Product: Sc2MnO4
ML-estimated thermal expansion coefficient: 4.5 10⁻⁶ K⁻¹
Lab notebook, p. 12: KCr(SiO3)2, ML-estimated linear thermal expansion coefficient = 10.1 10⁻⁶/K
In the case of KSc(WO4)2, the room-temperature ML-estimated linear expansion coefficient is 8 10⁻⁶/K.
Dy1.42Fe0.58S3 -> ML-estimated coefficient of linear thermal expansion: 13 10⁻⁶/K